# Properties predicted by machine learning for real and hypothetical materials (not simulated directly)

Sr6Ca2Be4Ge21 [P-3m1] | ML-r2SCAN (remark: without LO-TO splitting) | highest Γ-point phonon frequency 468 cm⁻¹
Ba2MnBi2 [Cmc2_1] | ML-r²SCAN+rVV10 (remark: without LO-TO splitting) | highest Γ-point phonon frequency 167 cm⁻¹
Ca2RhIn8 [P4/mmm] | ML-r2SCAN (remark: without LO-TO splitting) | highest Γ-point phonon frequency 199 cm⁻¹
MgTiRuTa [F-43m] | ML-r2SCAN (remark: without LO-TO splitting) | highest Γ-point phonon frequency 300 cm⁻¹
lithium hexahydroxyplatinate [P2] | ML-r²SCAN+rVV10 (remark: without LO-TO splitting) | highest Γ-point phonon frequency 3590 cm⁻¹
titanium oxide sulfate [P2_12_12_1] | ML-r2SCAN (remark: without LO-TO splitting) | highest Γ-point phonon frequency 1244 cm⁻¹
Zr3Ti3Te3Au4O24 [P-31c] | ML-r2SCAN (remark: without LO-TO splitting) | highest Γ-point phonon frequency 818 cm⁻¹
C10H12IN3 [P-1] | ML-r2SCAN (remark: without LO-TO splitting) | highest Γ-point phonon frequency 3185 cm⁻¹
Fe2TeS6 [C2/m] | ML-r²SCAN+rVV10 (remark: without LO-TO splitting) | highest Γ-point phonon frequency 370 cm⁻¹
CsRb2LuTe3 [C2/m] | ML-HSEsol (remark: without LO-TO splitting) | highest Γ-point phonon frequency 172 cm⁻¹
PbZr2TiO8 [I-42m] | ML-r2SCAN (remark: without LO-TO splitting) | highest Γ-point phonon frequency 721 cm⁻¹
CsSb2I7 [Fmm2] | ML-r²SCAN+rVV10 (remark: without LO-TO splitting) | highest Γ-point phonon frequency 169 cm⁻¹
Ag3GaSiO5 [P2/c] | ML-r2SCAN (remark: without LO-TO splitting) | highest Γ-point phonon frequency 934 cm⁻¹
HoAgTe2 [P212121] | ML-r2SCAN (remark: without LO-TO splitting) | highest Γ-point phonon frequency 158 cm⁻¹
InP3O9 [C2] | ML-r2SCAN (remark: without LO-TO splitting) | highest Γ-point phonon frequency 1310 cm⁻¹
MgAg2SnSe4 [I222] | ML-r²SCAN+rVV10 (remark: without LO-TO splitting) | highest Γ-point phonon frequency 290 cm⁻¹
Cr8GaNi6Se26 [P4/nmm] | ML-r2SCAN (remark: without LO-TO splitting) | highest Γ-point phonon frequency 309 cm⁻¹
BeZnB2O5 [C2] | ML-PBE0 (remark: without LO-TO splitting) | highest Γ-point phonon frequency 1313 cm⁻¹
H28C18N7O5 [P-1] | ML-r²SCANh (remark: without LO-TO splitting) | highest Γ-point phonon frequency 3531 cm⁻¹
K2Cu(SO4)2(TeO3)2 [P-1] | ML-r2SCAN (remark: without LO-TO splitting) | highest Γ-point phonon frequency 1209 cm⁻¹
Cs2WSCl5 [I4mm] | ML-r²SCAN+U+rVV10 (remark: without LO-TO splitting) | highest Γ-point phonon frequency 442 cm⁻¹
Ga36AsN35 [Pm] | ML-r2SCAN (remark: without LO-TO splitting) | highest Γ-point phonon frequency 706 cm⁻¹
MnFeY [Pnma] | ML-r2SCAN (remark: without LO-TO splitting) | highest Γ-point phonon frequency 230 cm⁻¹
B3Ga5O12 [Ia-3d] | ML-r2SCAN (remark: without LO-TO splitting) | highest Γ-point phonon frequency 1211 cm⁻¹